# A fitted model's guesses for real and hypothetical materials

Calculations on Rb2UO2Se2 (No. 12) with ML-r2SCAN+rVV10 yield a predicted energy gap of 1.4 eV.
Calculations on MgAl2GeN4 (I-4) with ML-r2SCAN yield an ε(0) of 8.
With ML-r2SCAN, we obtain for a (101) slab of LaYAuSi3 (No. 69) a workfunction of 3.6 eV.
With ML-HSE06, we obtain for SrHf2O5 (No. 14) a predicted energy gap of 5.7 eV.
Calculations on Ba3BiPb2O9 (No. 164) with ML-r2SCAN yield an elastic shear modulus of 67 GPa.
With ML-r2SCAN+rVV10, we obtain for melt-quenched amorphous K2O/Al2O3-doped SiO2 (21.7 mol% K2O and 2.5 mol% Al2O3) (remark: a learned potential made the glass) a per-atom formation energy of -2.8 eV/atom.
With ML-r2SCAN+U, we obtain for La2MnO4(AsO4) (No. 119) (at T = 300 K) an isotopically pure κph of 6 W/m-K.
Calculations on YCu3Ni4Au2 (No. 187) with ML-r2SCAN yield an incompressibility of 154 GPa.
With ML-r2SCAN+rVV10, we obtain for a chromium(110)/ditantalum boride (101) stack (remark: this method failed a lab check) a work of separation of 4.4 J/m².
With ML-r2SCAN, we obtain for CuAg2Zn3 (P4/mmm) a ΔHf of 0.0 eV/atom.
Calculations on ZrB12 on AlGaN2(10-10) with ML-r2SCAN with HSE06 band edges (remark: this method failed a lab check) yield an n-type SBH of 1.5 eV.
Calculations on crystalline ZnAlC2/a-SiO2 with ML-r2SCAN (remark: a learned potential made the glass; this method failed a lab check) yield an effective work function of 3.7 eV.
Calculations on Sr6Co2CrO12 (No. 12) with ML-r2SCAN+U yield a bare plasma frequency ωpl of 1.2 eV.
Calculations on melt-quenched amorphous ZrO2-BaO-Lu2O3-Al2O3 (39.1 mol% BaO, 10.7 mol% Lu2O3 and 7.7 mol% Al2O3, balance ZrO2) with ML-r2SCAN+rVV10 (remark: a learned potential made the glass) yield a density (d) of 5.7 g/cm³.
With ML-r2SCAN, we obtain for HfCd3Sn2O9 (No. 167) a mh* of 3.0 m0.
Calculations on ScZr2AgGe2S2 (No. 166) with ML-r2SCAN yield a predicted energy gap of 0.0 eV.
Calculations on melt-quenched amorphous Si0.5Ti0.41Sc0.09OxNy (N/(N+O) = 0.22) with an ML model of a learned potential yield a mass per unit volume of 3.2 g/cm³.
Calculations on the (010) surface of Ti3YN (Cmcm) with ML-r2SCAN yield a surface energy γ of 1.5 J/m².
Calculations on Hg at infinite dilution in Pd (palladium) (No. 139) with ML-r2SCAN yield a dissolution energy from the elemental solute of -0.4 eV.
Calculations on a Ba-on-Zn antisite defect in BaNb2Zn17I6O44 (No. 166) with ML-DD-RSH-CAM (remark: further charges may be stable) yield a (0/+) charge transition level above the VBM of 1.5 eV.
Calculations on the Cd0.4375Mg0.5625S–In0.5625Al0.4375P heterointerface on GaAs(001) with ML-HSE06 + spin-orbit coupling (remark: this method failed a lab check) yield a VBO (Cd0.4375Mg0.5625S − In0.5625Al0.4375P) of -1.3 eV.
Calculations on Mg(0001) on ThO2(110) (fluorite structure) with ML-r2SCAN+rVV10 with HSE06 band edges yield an n-type SBH of 2.0 eV.
Calculations on a (103) slab of ZrY2C2 (No. 71) with ML-r2SCAN+rVV10 yield a workfunction of 3.1 eV.
With ML-r2SCAN, we obtain for Sr5Hf2Ir2O15 (No. 139) a mh* of 2.6 m0.